Estimates for ideal, clean interfaces

[surrogate r2SCAN+rVV10] P63/mmc Nb4AlC3(0001) on P63/mmc Mg(10-10): work of separation = 3.03 J/m²
[surrogate r2SCAN+rVV10] P63/mmc Hf(0001) on R-3c AlF3(0001) (remark: this method failed a lab check: work of separation): work of separation = 1.87 J/m²